Surrogate-model predictions

P63/mmc VP(10-10) on P63/mmc Ru(0001) by ML-predicted r2SCAN+rVV10 → work of separation 3.91 J/m²
tetragonal Hf3Ge(100) grown on orthorhombic HfGe2(010) by ML-predicted r2SCAN+rVV10 → work of separation 3.57 J/m²
trigonal PbSb2O6(11-20) grown on tetragonal MgH2(101) by ML-predicted r2SCAN+rVV10 → work of separation 1.26 J/m²
cubic ZnSe(111)B grown on rhombohedral La2GeI2(0001) by ML-predicted r2SCAN+rVV10 → work of separation 0.27 J/m²
cubic LaMg3(100) grown on orthorhombic RuP2(101) by ML-predicted r2SCAN+rVV10 (remark: this method failed a lab check: work of separation) → work of separation 2.72 J/m²
tetragonal CoPt(100) grown on hexagonal Cd(0001) by ML-predicted r2SCAN+rVV10 → work of separation 2.65 J/m²
trigonal Ta2C(0001) grown on cubic ScB12(100) by ML-predicted r2SCAN+rVV10 → work of separation 4.98 J/m²
monoclinic Ag2SiS3(001) grown on tetragonal CdZnTe2(100) [zincblende (110)] by ML-predicted r2SCAN+rVV10 → work of separation 0.37 J/m²
tetragonal Cu2CdGeTe4(001) grown on tetragonal Ba2CaWO6(110) by ML-predicted r2SCAN+rVV10 → work of separation 1.01 J/m²
CuPd(110) on W2B(101) (CuAl2 structure) by ML-predicted r2SCAN+rVV10 (remark: this method has passed no lab check, and failed one on pairs that react) → work of separation 4.31 J/m²
Pnma Cd2GeAs4(100) on I4/mmm Ba2PbO4(112) by ML-predicted r2SCAN+rVV10 → work of separation 1.35 J/m²
monoclinic ZrS3(001) grown on cubic RbAu(110) by ML-predicted r2SCAN+rVV10 → work of separation 0.45 J/m²